{"formula": "Zn2P3Br", "sg": "C2/c", "xc": "ML-DFT (r2SCAN)", "polaron-renormalized hole effective mass [m₀]": 0.65}
{"formula": "Na2S5", "sg": "Pnma", "xc": "ML-DFT (r2SCAN)", "polaron-renormalized hole effective mass [m₀]": 3.57}
{"formula": "LiZn2AlTe4", "sg": "I-42m", "xc": "ML-r2SCAN+rVV10 and r2SCAN", "polaron-renormalized hole effective mass [m₀]": 0.54}
{"formula": "Ba2BiInS5", "sg": "Cmc21", "xc": "ML-r2SCAN+rVV10 and r2SCAN", "polaron-renormalized hole effective mass [m₀]": 1.46}
{"formula": "Rb3Ta3W13S32", "sg": "P-6m2", "xc": "ML-r2SCAN+rVV10 and r2SCAN", "polaron-renormalized hole effective mass [m₀]": 1.74}
{"formula": "Sr2Sn2AsP3", "sg": "C2", "xc": "ML-r2SCAN+rVV10 and r2SCAN", "polaron-renormalized hole effective mass [m₀]": 0.325}
{"formula": "Y3Au3Sb4", "sg": "Cmmm", "xc": "ML-r2SCAN+rVV10 and r2SCAN", "polaron-renormalized hole effective mass [m₀]": 0.70}
{"formula": "Ba2GaNbO6", "sg": "R-3m", "xc": "ML-DFT (r2SCAN)", "polaron-renormalized hole effective mass [m₀]": 5.1}
{"formula": "SrAs10", "sg": "Cmc2_1", "xc": "ML-DFT (r2SCAN)", "polaron-renormalized hole effective mass [m₀]": 0.85}
{"formula": "LaGa3O6", "sg": "R3", "xc": "ML-DFT (r2SCAN)", "polaron-renormalized hole effective mass [m₀]": 8.4}
{"formula": "Ca4Mg6Cd3Te2Br22", "sg": "Pccm", "xc": "ML-r2SCAN+rVV10 and r2SCAN", "polaron-renormalized hole effective mass [m₀]": 3.65}
{"formula": "ScAl4Sb5", "sg": "Imm2", "xc": "ML-r2SCAN+rVV10 and r2SCAN", "polaron-renormalized hole effective mass [m₀]": 0.48}